Crystal; Method; Remark; Electron barrier height [eV]
Im-3m Mo(111) on F-43m ScPtSb(110); ML-r2SCAN+rVV10 with HSE06 band edges; this method failed a lab check; 0.82
tetragonal CuAl2(110)/orthorhombic AgCu2PS4(110) interface; ML-r2SCAN+rVV10 with HSE06 band edges; this method failed a lab check; 1.41
P63/mmc RhTe(10-10) on I-42m Cu2ZnGeSe4(001); ML-r2SCAN+rVV10 with HSE06 band edges; this method failed a lab check; 0.37
TaN(11-20) (P-62m)/trigonal CaI2(0001) interface; ML-r2SCAN+rVV10 with HSE06 band edges; this method failed a lab check; 3.09
3C-Ag(111)/corundum-type Mg4Nb2O9(0001) interface, coincidence cell 2; ML-r2SCAN+rVV10 with HSE06 band edges; this method failed a lab check; 2.30
Pm-3m YPt3(100) on Pnma Sr2Si(100); ML-r2SCAN+rVV10 with HSE06 band edges; this method failed a lab check; 0.34
I4/mcm Ta2B(001) on I41/amd BaCu2O2(001); ML-r2SCAN+rVV10 with HSE06 band edges; this method failed a lab check; 0.38
cubic MgAg(110)/yellow TlI(010) interface; ML-r2SCAN+rVV10 with HSE06 band edges; this method failed a lab check; 0.50
orthorhombic IrSi(011)/EuSe(10-10) (P6_3mc) interface; ML-r2SCAN+rVV10 with HSE06 band edges; this method failed a lab check; 0.84
cubic LaMg(100)/CaFe2O4-type SrY2O4(101) interface, coincidence cell 3; ML-r2SCAN+rVV10 with HSE06 band edges; this method failed a lab check; 0.62
Im-3m Ta(110) on Pm-3m SrTiO3(110); ML-r2SCAN+rVV10 with HSE06 band edges; this method failed a lab check; 0.08
Fm-3m TiN(100) on F-43m ZnS(110), fit 2; ML-r2SCAN+rVV10 with HSE06 band edges; this method failed a lab check; 0.90